# Values estimated by a neural network (not simulated directly)

Calculations on hexagonal YInSeS [P-6m2] with ML-r2SCAN with spin–orbit coupling yield a spin splitting of the valence band of 0.00 meV.
Calculations on monoclinic MgH2Se2O8 [P2_1/c] with ML-r2SCAN with spin–orbit coupling yield a spin splitting of the valence band of 0.00 meV.